# Estimates from a network trained on simulations for possibly hypothetical materials

ML-r2SCAN+rVV10 with HSE06 band edges run on P6/mmm TaB2(0001) on P21/c Ca3WO6(010) (remark: this method failed a lab check) finished: n-type Schottky barrier height = 0.4 eV
ML-HSE06 + SOC run on In0.75Ga0.25As0.75Sb0.25/AlAs0.0625Sb0.9375 on GaSb(001) (remark: this method failed a lab check) finished: conduction band lineup (AlAs₀.₀₆₂₅Sb₀.₉₃₇₅ measured from In₀.₇₅Ga₀.₂₅As₀.₇₅Sb₀.₂₅) = 1.3 eV